Properties predicted by machine learning for known or invented materials (not calculations).

With ML-r²SCAN, quasi-harmonic to first order, we obtain for Ti10Cu3MoO7 [P-3m1] a mean linear thermal expansion at 300 K by r2SCAN of 9.2 10⁻⁶/K.
With ML-r²SCAN+rVV10 with HSE06 band edges, we obtain for the cubic Ir (110)/orthorhombic Rh2S3 (100) contact (remark: this method failed a lab check) an electron barrier of 0.40 eV.
Calculations on amorphous Al0.47Si0.38Sr0.15O1.341N0.183 with ML-r²SCAN (remark: a learned potential made the glass) yield an estimated gap with tail states of 3.62 eV.
Calculations on K2Li3I5 [C2/m, no. 12] with ML-r²SCAN+rVV10 yield a formation energy of -1.49 eV/atom.
With ML-r²SCAN+rVV10, we obtain for Rb2Li2GeO4 [P-1, no. 2] a shear modulus of 25.5 GPa.
Calculations on Ba2RaTh3Cu6S12 [P-1, no. 2] with ML-r²SCAN+rVV10 yield a mean electron effective mass of 1.02 m_e.
Calculations on Ba4EuPd3O12 [C2/m, no. 12] with ML-r²SCAN yield a plasma frequency of 0.44 eV.
Calculations on Mg15Ta3Ti2Bi15Sb5 [R3, no. 146] with ML-r²SCAN yield a bulk modulus of 46.8 GPa.